Estimated by a model fitted to DFT

tetragonal WSi2(110)/cubic NdB6(111) was studied in ML-predicted r2SCAN+rVV10, where its work of separation equals 2.34 J/m².
cubic ScNiSb(100)/β-ThCl4(001) was studied in ML-predicted r2SCAN+rVV10, where its work of separation equals 0.76 J/m².
orthorhombic YGe3(010)/hexagonal CdS(10-10) was studied in ML-predicted r2SCAN+rVV10 (remark: this method failed a lab check: work of separation), where its work of separation equals 1.29 J/m².
Within ML-predicted r2SCAN+rVV10, tetragonal Ba2CaWO6(110)/tetragonal AgGaS2(101) is found to have a work of separation of 1.08 J/m².
Cmcm ScGe(001) on C2/c Nb2O5(100) was studied in ML-predicted r2SCAN+rVV10 (remark: this method failed a lab check: work of separation), where its work of separation equals 1.71 J/m².
P-Ti3AlC(100)/tetragonal V3B2(100) was studied in ML-predicted r2SCAN+rVV10, where its work of separation equals 5.36 J/m².
Pm-3m MgAu(110) on C2/m Sc2Si2O7(010) was studied in ML-predicted r2SCAN+rVV10 (remark: this method failed a lab check: work of separation), where its work of separation equals 1.29 J/m².
Within ML-predicted r2SCAN+rVV10, stannite-type Ag2ZnSnS4(001)/cubic Cs2PbCl6(100) is found to have a work of separation of 0.38 J/m².